## Er2RhGa (space group Cm, #8)
ML-r2SCAN+rVV10 results
maximum plasma frequency: 3.99 eV

## La3AuTi3 (space group C2/m, #12)
ML-r²SCAN results
maximum plasma frequency: 2.07 eV

## HfPt2Al3 (space group P4/mmm, #123)
ML-r²SCAN results
maximum plasma frequency: 5.56 eV

## Sr18Mg8In3CuAg5 (space group Immm, #71)
ML-r²SCAN results
maximum plasma frequency: 2.35 eV

## Ca2Y3Sc4AgPt (space group P21/m, #11)
ML-r²SCAN results
maximum plasma frequency: 1.95 eV

## Mn4Ru5Pt (space group Pmmm, #47)
ML-r²SCAN results
maximum plasma frequency: 5.11 eV

## Ce4Ga7AgAu8 (space group P4/nmm, #129)
ML-r²SCAN results
maximum plasma frequency: 4.38 eV

## Mg2GaGe (space group Immm)
ML-r²SCAN results
maximum plasma frequency: 7.49 eV

## Zr6Co8Cu8Si7 (space group R3m, #160)
ML-r²SCAN results
maximum plasma frequency: 1.76 eV

## Pr2TiPt (space group P4/mmm)
ML-r²SCAN results
maximum plasma frequency: 3.39 eV

## Er2MnCr3Ge4 (space group R-3, #148)
ML-r²SCAN results
maximum plasma frequency: 2.02 eV

## MgRh2P4 (space group P42/mnm, #136)
ML-r²SCAN results
maximum plasma frequency: 4.44 eV